# Values estimated by a neural network for materials that may not exist (not calculations)

When CsSi₃As₃ [Pnma] is calculated with ML-r2SCAN+rVV10, the predicted bandgap is 1.3 eV. When HfGeO₄ [C2] is calculated with ML-r2SCAN, the predicted bandgap is 4.2 eV. We ran ML-r2SCAN+rVV10 on Ba₂InAsSe₅ [Cmc2₁] and found that its predicted bandgap is 1.3 eV. When BaCuGe₃MoO₁₁ [C2/c] is calculated with ML-r2SCANh, the predicted bandgap is 3.1 eV.